Rough figures, taken from calculations and perturbed at random

monoclinic ZrO2, oxygen–chlorine defect pair (O_i–Cl_O) / approximate DFT-HSE06 / association energy for Cl_O^0 + O_i^2- -> (Cl_O–O_i)^2- (energy cost of separating the pair): 0.68 eV
ZnO, tin–gallium defect pair (Sn_Zn–Ga_Zn) / approximate DFT-HSE06 / association energy for Ga_Zn^1+ + Sn_Zn^2+ -> (Ga_Zn–Sn_Zn)^3+ (energy cost of separating the pair): -0.51 eV
alpha-Al2O3 (space group R-3c, #167), zinc–silicon defect pair (Zn_Al–Si_Al) / approximate DFT-HSE06 / association energy for Si_Al^1+ + Zn_Al^1- -> (Si_Al–Zn_Al)^0 (energy cost of separating the pair): 0.31 eV
monoclinic HfO2 (space group P21/c, #14), lutetium–aluminum defect pair (Lu_Hf–Al_Hf) / approximate DFT-HSE06 (remark: the host may rearrange around Al_Hf–Lu_Hf(0)) / association energy for Al_Hf^0 + Lu_Hf^0 -> (Al_Hf–Lu_Hf)^0 (energy cost of separating the pair): 1.28 eV
GaN, beryllium–boron defect pair (Be_Ga–B_Ga) / approximate DFT-HSE06 / association energy for neutral defects (energy cost of separating the pair): -0.08 eV
AlN, zinc–germanium defect pair (Zn_Al–Ge_Al) / approximate DFT-HSE06 / association energy for EF = Ev + Eg/2 (energy cost of separating the pair): 0.78 eV
h-BN, silicon–boron defect pair (Si_B–B_N) / approximate DFT-HSE06 / association energy for B_N^1- + Si_B^0 -> (B_N–Si_B)^1- (energy cost of separating the pair): 2.1 eV
zinc-blende GaAs (space group F-43m), Mg on Ga's site next to a vacancy of Ga / approximate DFT-HSE06 (remark: Mg_Ga–v_Ga(0) can rearrange into a lower defect; the host may rearrange around Mg_Ga–v_Ga(0); Mg_Ga–v_Ga can rearrange into a lower defect; v_Ga can rearrange into a lower defect) / association energy for neutral defects (energy cost of separating the pair): 1.05 eV
4H-SiC, vacancy–phosphorus defect pair (V_C–P_Si) / approximate DFT-HSE06 / association energy for neutral defects (energy cost of separating the pair): 1.9 eV